Estimates for ideal, clean interfaces

Q: What does ML-predicted r2SCAN+rVV10 give for a Ti (0001) coating on B-ended TiB₂ (0001) (remark: this method has passed no lab check, and failed one on pairs that react)?
A: The interfacial work of separation is 8.3 J/m^2.

Task: estimate the ML-predicted r2SCAN+rVV10 result for the Ni₃S₂ (011̄2)/PtCoO₂ (011̄2) interface.
Answer: interfacial work of separation 2.1 J/m^2

Task: estimate the ML-predicted r2SCAN+rVV10 result for Pa-3 RuTe2(110) on P42/mnm MgF2(110).
Answer: interfacial work of separation 0.4 J/m^2

Q: What does ML-predicted r2SCAN+rVV10 give for the LaMg₃ (100)/Y₄C₅ (010) interface?
A: The interfacial work of separation is 2 J/m^2.

Q: What does ML-predicted r2SCAN+rVV10 give for I41/a CaWO4(001) on Pbcn BiVO4(010)?
A: The interfacial work of separation is 1.3 J/m^2.

Q: What does ML-predicted r2SCAN+rVV10 give for the TaNi₃ (010)/LaMg₂ (100) interface?
A: The interfacial work of separation is 3.8 J/m^2.

Task: estimate the ML-predicted r2SCAN+rVV10 result for the orthorhombic CsPbBr₃ (010)/RbI (100) interface.
Answer: interfacial work of separation 0.3 J/m^2

Q: What does ML-predicted r2SCAN+rVV10 give for the AlB2-type YSi₂ (101̄1)/CaZn₂P₂ (0001) interface (remark: this method failed a lab check: work of separation)?
A: The interfacial work of separation is 0.9 J/m^2.

Task: estimate the ML-predicted r2SCAN+rVV10 result for the HoTl (110)/TmAu (110) interface.
Answer: interfacial work of separation 1.9 J/m^2

Task: estimate the ML-predicted r2SCAN+rVV10 result for an Os (0001) coating on Ta₃N₅ (011) (remark: this method failed its lab check).
Answer: interfacial work of separation 2 J/m^2

Task: estimate the ML-predicted r2SCAN+rVV10 result for the Pt (100)/MgTe (101̄0) interface (remark: this method failed a lab check: work of separation).
Answer: interfacial work of separation 2.1 J/m^2

Q: What does ML-predicted r2SCAN+rVV10 give for the CuSe₂ (001)/CrO₂ (110) interface?
A: The interfacial work of separation is 1.1 J/m^2.

Task: estimate the ML-predicted r2SCAN+rVV10 result for the BaNb₇O₉ (001)/CuGaTe₂ (110) interface (remark: this method failed a lab check: work of separation).
Answer: interfacial work of separation 0.7 J/m^2

Task: estimate the ML-predicted r2SCAN+rVV10 result for the TiTc (100)/Hf₂Si (001) interface.
Answer: interfacial work of separation 5.1 J/m^2

Task: estimate the ML-predicted r2SCAN+rVV10 result for P63/m Nb3S4(10-10) on Fm-3m Fe3Si(111).
Answer: interfacial work of separation 2.4 J/m^2

Q: What does ML-predicted r2SCAN+rVV10 give for the bcc W (100)/ThOSe (001) interface (remark: this method failed a lab check: work of separation)?
A: The interfacial work of separation is 1.8 J/m^2.

Q: What does ML-predicted r2SCAN+rVV10 give for the NbSe₃ (101̄)/AgAlSe₂ (101) interface (remark: this method failed a lab check: work of separation)?
A: The interfacial work of separation is 0.3 J/m^2.

Task: estimate the ML-predicted r2SCAN+rVV10 result for the AuZn (110)/HfSiO₄ (110) interface (remark: this method failed a lab check: work of separation).
Answer: interfacial work of separation 0.7 J/m^2

Q: What does ML-predicted r2SCAN+rVV10 give for the Nb₃Pt (100)/MgWO₄ (110) interface (remark: this method failed a lab check: work of separation)?
A: The interfacial work of separation is 2.2 J/m^2.

Q: What does ML-predicted r2SCAN+rVV10 give for the TiRu (110)/InNbO₄ (110) interface (remark: this method failed a lab check: work of separation)?
A: The interfacial work of separation is 2.7 J/m^2.

Task: estimate the ML-predicted r2SCAN+rVV10 result for P4/mmm NbRu(111) on F-43m CdTe(110) (remark: this method failed a lab check: work of separation).
Answer: interfacial work of separation 2 J/m^2

Q: What does ML-predicted r2SCAN+rVV10 give for P63/mmc Ru2B3(10-10) on R-3m PdCoO2(01-12)?
A: The interfacial work of separation is 3.4 J/m^2.

Q: What does ML-predicted r2SCAN+rVV10 give for the Sn (101)/Zn (0001) interface?
A: The interfacial work of separation is 1 J/m^2.

Task: estimate the ML-predicted r2SCAN+rVV10 result for the TaN (112̄0) [P6̄2m]/LaPd₃ (100) interface.
Answer: interfacial work of separation 2.6 J/m^2

Q: What does ML-predicted r2SCAN+rVV10 give for the TiN (100)/Bi₂Se₃ (0001) interface (remark: this method failed a lab check: work of separation)?
A: The interfacial work of separation is 0.7 J/m^2.

Q: What does ML-predicted r2SCAN+rVV10 give for the GaAs (111)B/hexagonal CdS (0001)B interface?
A: The interfacial work of separation is 0.9 J/m^2.

Q: What does ML-predicted r2SCAN+rVV10 give for the hexagonal Co (101̄1)/ZrPtGe (001) interface?
A: The interfacial work of separation is 3.5 J/m^2.

Task: estimate the ML-predicted r2SCAN+rVV10 result for the Ta₄N₅ (100)/NbO (100) interface.
Answer: interfacial work of separation 3.2 J/m^2

Task: estimate the ML-predicted r2SCAN+rVV10 result for the Li₃P (101̄0)/BaF₂ (111) interface.
Answer: interfacial work of separation 0.8 J/m^2

Q: What does ML-predicted r2SCAN+rVV10 give for Fm-3m HfN(100) on P63/mmc MoTe2(0001) (remark: this method failed a lab check: work of separation)?
A: The interfacial work of separation is 1.2 J/m^2.

Q: What does ML-predicted r2SCAN+rVV10 give for the HfSi₂ (001)/Co₂Si (001) interface?
A: The interfacial work of separation is 3.8 J/m^2.

Q: What does ML-predicted r2SCAN+rVV10 give for Cmcm LaRh(001) on P63/mmc V2AlC(0001)?
A: The interfacial work of separation is 3.1 J/m^2.